Estimates, from a fitted model

# ML-estimated band gap [eV]; ML-estimated incompressibility [GPa]
AgYO2 3.69, 120
TlB0.02Tm0.98Te2 0.98, 33
NaScSe2O5.9Te0.1 5.15, 41
BaLi0.3SbS0.7 0.71, 37
Ca10Ge16(In2O17)3 4.48, 120
Te10PdGa6 0.94, 32
Ga3O3.7S0.3 4.03, 140
Li2Ru0.8Ir0.2O3 0.31, 110
Cs2Pt3S0.8Se3.2 (Fmmm) 1.62, 22
SrO3 (I4/mmm) 3.70, 70
Ag2HgGeS4 1.82, 55
Sb0.75H0.25 0.71, 29
Na2.94Ag0.06Sb 1.11, 22
GeSeO 2.96, 24
Rb0.9Na0.1Cr3O5 2.37, 140
CsZn2NdCl2O3 5.09, 37
Sr3Fe1.98Cr0.02O5Cl2 2.15, 90
Rb0.7K0.3Na2P 1.28, 23
LiAl0.9Bi0.1S2 3.35, 45
DyBSe4 1.73, 44
In0.5Al0.5N 2.86, 170
BeAg3SBr3 2.54, 31
Rb2Zn3NiS3O14 4.67, 43
Li2SnGeTe4 0.59, 27